# Values estimated by a neural network for known or invented materials

[ML-DFT-r2SCAN] Mg2Zn10In2Cu5 (Pmmm, No. 47): plasma frequency = 6.3 eV
[ML-DFT-r2SCAN] ZnSbAsO6 (P42nm, No. 102): predicted band gap = 1.4 eV